ML-RPBE gives the (116) surface of MgMnPt2 (I4/mmm) a C adsorption energy (RPBE) of 2.99 eV.
ML-RPBE gives a (001)-oriented surface of Pd₃SrZn₉ (C2/m, monoclinic) a H adsorption energy (RPBE) of -0.02 eV.
an ML model of the study of adsorption in HSE06 (starting from r2SCAN's structures) predicts that a (210)-oriented surface of TiZr₂ (P2/m, monoclinic) has a C adsorption energy (HSE06) of 0.00 eV.
ML-r²SCAN predicts that the (10-16) surface of InTi3N2 (P63/mmc) has a ΔE_OH* (r2SCAN) of -2.03 eV.
an ML model of the study of adsorption in HSE06+D4 (starting from r2SCAN+rVV10's structures) gives a (310)-oriented surface of Cs₃Ge (I-43m, cubic) an energy of adsorption of hydrogen from D4-corrected HSE06 of -0.38 eV.
an ML model of the study of adsorption in HSE06 (starting from r2SCAN's structures) gives a (001)-oriented surface of BSn₄ (P2₁/m, monoclinic) an O adsorption energy (HSE06) of 0.83 eV.
ML-BEEF-vdW, on RPBE's structures predicts that a (01-18)-oriented surface of C₂NbZr (R-3m, rhombohedral) has a BEEF-vdW adsorption energy of OH of -0.51 eV.
ML-RPBE gives a (0001)-oriented surface of Sb₃SnSr (R-3m, rhombohedral) a RPBE-calculated adsorption energy E_ads for OOH of 3.78 eV.
ML-RPBE predicts that a (110)-oriented surface of IrMg₂Os (Fm-3m, cubic) has a H adsorption energy (RPBE) of -0.86 eV.
ML-RPBE gives a (110)-oriented surface of GaRu₃ (Fm-3m, cubic) an O adsorption energy (RPBE) of 0.02 eV.
ML-RPBE gives the (001) surface of V5B2Sn (I4/mcm) a N adsorption energy (RPBE) of -3.02 eV.
ML-RPBE gives a (110)-oriented surface of BaIrRhSi₂ (I-4m2, tetragonal) an O adsorption energy (RPBE) of -1.02 eV.
an ML model of the study of adsorption in HSE06 (starting from r2SCAN's structures) predicts that a (10-11)-oriented surface of B₂Gd₃Ni₇ (P6₃/mmc, hexagonal) has a H adsorption energy (HSE06) of -1.03 eV.
ML-RPBE gives the (001) surface of Hf4Rh3 (Cmcm) a RPBE-calculated adsorption energy E_ads for OH of -1.93 eV.
ML-RPBE gives the (001) surface of Y2Co2Mg (Immm) a H adsorption energy (RPBE) of -0.57 eV.
an ML model of the study of adsorption in HSE06+D4 (starting from r2SCAN's structures) gives a (010)-oriented surface of N₁₆Y₇ZnZr₈ (P-1, triclinic) an energy of adsorption of CO from the D4-corrected HSE06 hybrid functional of -1.31 eV.
an ML model of the study of adsorption in HSE06+D4 (starting from r2SCAN+rVV10's structures) predicts that a (010)-oriented surface of InK₂NaP₂ (Ibam, orthorhombic) has an energy of adsorption of hydrogen from D4-corrected HSE06 of 0.86 eV.
ML-r²SCAN gives a (21-30)-oriented surface of AsCuLi₂ (P6₃/mmc, hexagonal) a ΔE_COOH* (r2SCAN) of -1.39 eV.
an ML model of the study of adsorption in HSE06+D4 (starting from r2SCAN's structures) predicts that a (103)-oriented surface of AlGa₂Y₂ (Immm, orthorhombic) has an energy of adsorption of chlorine from D4-corrected HSE06 of -2.53 eV.
an ML model of the study of adsorption in HSE06+D4 (starting from r2SCAN's structures) predicts that a (331)-oriented surface of CoGeRuSc (F-43m, cubic) has an energy of adsorption of hydrogen from D4-corrected HSE06 of -1.17 eV.
ML-BEEF-vdW, on RPBE's structures gives a (001)-oriented surface of Fe₄Mn₃Pd₃Ti₂ (I-4m2, tetragonal) a ΔE_ads of H* (DFT, BEEF-vdW) of -0.22 eV.
ML-r²SCAN gives a (301)-oriented surface of CdIr₈ (I4/mmm, tetragonal) an adsorption energy E_ads of S at the r2SCAN level of -2.35 eV.
ML-RPBE gives a (101)-oriented surface of Ba₃Ge₂Zn (Pnma, orthorhombic) a RPBE-calculated adsorption energy E_ads for CO of -0.87 eV.
an ML model of the study of adsorption in HSE06 (starting from r2SCAN's structures) gives a (11-20)-oriented surface of CdHf₂NiO₆ (R-3, rhombohedral) a F adsorption energy (HSE06) of 0.12 eV.
an ML model of the study of adsorption in HSE06+D4 (starting from r2SCAN's structures) gives the (111) surface of ScPdBC (P4/nmm) an energy of adsorption of CO from the D4-corrected HSE06 hybrid functional of -1.50 eV.
ML-r²SCAN gives a (310)-oriented surface of AgAu₂In₂ (C2/m, monoclinic) a ΔE_CO* (r2SCAN) of -0.35 eV.
ML-RPBE gives the (310) surface of SrCoGa4 (Pm-3m) a RPBE-calculated adsorption energy E_ads for CO of -1.49 eV.
ML-RPBE gives a (201)-oriented surface of NPdTi₂Zr (P4/mmm, tetragonal) a RPBE-calculated adsorption energy E_ads for CO of -2.56 eV.
an ML model of the study of adsorption in HSE06+D4 (starting from r2SCAN's structures) gives the (100) surface of Ti5MnGa2 (I4/mmm) an energy of adsorption of hydrogen from D4-corrected HSE06 of -1.39 eV.
ML-RPBE gives a (010)-oriented surface of In₄Li₂NaPtSn₂ (Pmmm, orthorhombic) an O adsorption energy (RPBE) of -0.08 eV.
an ML model of the study of adsorption in HSE06 (starting from r2SCAN+rVV10's structures) predicts that the (110) surface of CdGeAs2 (I-42d) has a S adsorption energy (HSE06) of 0.08 eV.
an ML model of the study of adsorption in HSE06+D4 (starting from r2SCAN's structures) gives a (131)-oriented surface of CrFe₄LiO₆ (C2/m, monoclinic) an energy of adsorption of CO from the D4-corrected HSE06 hybrid functional of -1.20 eV.